Estimates from a network trained on simulations for known or invented materials (not simulated directly)

[ML-r2SCAN on a learned potential's paths] CaP3O9 (C2221), Ca migration by the vacancy mechanism, charge: 1, path: the easiest: migration barrier = 1.54 eV
[ML-r2SCAN+rVV10] In78Ag6As7Sb9 glass (remark: a learned potential made the glass): density = 6.68 g/cm³